Neural-network predictions for possibly hypothetical materials

* La<sub>2</sub>MoO<sub>6</sub> in I4<sub>1</sub>/acd, #142, H in an interstitial position (H<sub>i</sub>): ML-DD-RSH-CAM (remark: further charges may be stable) (+/0) charge transition level above the VBM 3.80 eV
* SrGa(BO<sub>3</sub>)F<sub>2</sub> in P-62c, #190, Dy atom occupying a Sr lattice site (Dy<sub>Sr</sub>): ML-hybrid DFT (HSE06) (remark: further charges may be stable; 4f levels left out) (+/0) charge transition level above the VBM 6.07 eV
* SrMg<sub>3</sub>SiSb<sub>2</sub>N<sub>6</sub> in I4<sub>1</sub>/a, #88, Sr-on-Mg antisite defect (Sr<sub>Mg</sub>): ML-r2SCAN with HSE06 band edges (remark: further charges may be stable) (+/0) charge transition level above the VBM 0.35 eV
* YMo<sub>2</sub>N<sub>5</sub> in Pnc2, #30, Cr atom occupying a Mo lattice site (Cr<sub>Mo</sub>): ML-hybrid DFT (HSE06) (remark: further charges may be stable) (+/0) charge transition level above the VBM 0.45 eV
* C<sub>5</sub>H<sub>9</sub>N<sub>3</sub> in P2<sub>1</sub>2<sub>1</sub>2<sub>1</sub>, #19, N-on-C antisite defect (N<sub>C</sub>): ML-DD-RSH-CAM (remark: further charges may be stable) (+/0) charge transition level above the VBM 2.36 eV
* alpha-B<sub>6</sub>O, H in an interstitial position (H<sub>i</sub>): ML-r2SCAN with HSE06 band edges (remark: further charges may be stable) (+/0) charge transition level above the VBM 2.63 eV
* Ca<sub>2</sub>Pd<sub>3</sub>O<sub>8</sub> in R-3m, #166, Tm atom occupying a Ca lattice site (Tm<sub>Ca</sub>): ML-r2SCAN with HSE06 band edges (remark: further charges may be stable; 4f levels left out) (+/0) charge transition level above the VBM 1.92 eV
* Rb<sub>2</sub>SiF<sub>6</sub> in P-3m1, #164, vacant F site (Vac<sub>F</sub>): ML-r2SCAN with HSE06 band edges (remark: further charges may be stable) (+/0) charge transition level above the VBM 7.08 eV